## GaZnOF3 in P21/m, (11-1) surface
ML-r²SCAN+U results
ionisation energy: 8.01 eV

## SrGeTeO6 in P312, vacant strontium site, in the growth limit that most favours this defect
ML-r²SCAN with HSE06 band edges results
remark: further charges may be stable
energy of defect formation with the Fermi level at the gap centre: 3.64 eV

## non-crystalline (Al2O3)0.52(SiO2)0.374(La2O3)0.106
ML-HSE06 results
remark: a learned potential made the glass
estimated bandgap with tail states: 5.48 eV

## MgBiTlBr6 in P-31c
ML-r²SCAN+rVV10 results
mh*: 0.87 m_0

## interface of SrZrO3 with SrSnO3 grown on SrTiO3(001)
an ML model of a dielectric-dependent hybrid with spin–orbit coupling results
remark: this method failed a lab check
valence-band offset (SrZrO3 minus SrSnO3): 0.31 eV

## Pnma CaZrO3(001) on P63/mmc MoSe2(0001)
ML-r²SCAN+rVV10 results
remark: this method failed a lab check
interface separation energy: 0.40 J/m2

## Zn2Pt2Hf in C2/m, (110) surface
ML-r2SCAN results
work function: 4.29 eV

## Mo (110)/Pt2Si (112) interface
ML-r²SCAN+rVV10 results
remark: this method failed a lab check
work of interfacial separation per unit area: 4.24 J/m2